Within ML-r2SCAN with HSE06 band edges, the ScIr/GaN(000-1) metal-semiconductor junction (remark: this method failed a lab check) is found to have a Schottky barrier to the conduction band of 0.90 eV. Within ML-r2SCAN, monoclinic Ca3AgPd (#12) is found to have a predicted VBM–CBM gap of 0.00 eV. Within ML-r2SCAN, amorphous aluminum-boron-carbon (36 at.% Al, 22 at.% B and 42 at.% C) (remark: a learned potential made the glass) is found to have a per-atom formation energy of -0.06 eV atom⁻¹. Within ML-r2SCAN, Mg6Al2Ge9As (C2) is found to have an enthalpy of formation of -0.12 eV atom⁻¹. orthorhombic Mg2FeBeGe2 (#72) was studied in ML-r2SCAN, where its bulk modulus B equals 77 GPa. orthorhombic CaCu3O4 (#65) was studied in ML-HSE06, where its ion-clamped dielectric constant equals 4.65. Within ML-r2SCAN0, orthorhombic Sr3Tb4B6O18 (#60) (remark: without LO-TO splitting) is found to have a highest-frequency Γ mode without LO–TO splitting of 1435 1/cm. β-Al0.25In0.25Ga1.5O3/β-AlIn0.25Ga0.75O3 on β-Al1.25In0.5Ga0.25O3(−201) was studied in an ML model of a dielectric-dependent hybrid with spin–orbit coupling (remark: this method failed a lab check), where its valence band lineup (β-Al0.25In0.25Ga1.5O3 measured from β-AlIn0.25Ga0.75O3) equals 0.18 eV.